# Neural-network predictions for known or invented materials

[ML-r2SCAN] orthorhombic Ru4GeAl3 (Pmmm, No. 47): plasma frequency = 6.6 eV